Surrogate-model predictions for known or invented materials (not calculations)

triclinic C9I7N3 in P-1, triclinic | ML-r2SCAN+rVV10 | electron band mass 2.9 m₀